At the ML-r2SCAN level, melt-quenched amorphous zirconium boron silicon oxide (Zr0.74B0.14Si0.12O1.93) (remark: a learned potential made the glass) shows a static dielectric constant of 17.9. At the ML-r2SCAN level, ScZrCuZn [F-43m] shows a bulk modulus of 104 GPa. According to ML-r2SCAN with HSE06 band edges, Ta5Si3/O-terminated diamond(110) (remark: this method failed a lab check) has an electron barrier of 3.30 eV. According to ML-r2SCAN, Sc5Ir2Sn4 [Cmme, orthorhombic] has a predicted band gap of 0.00 eV.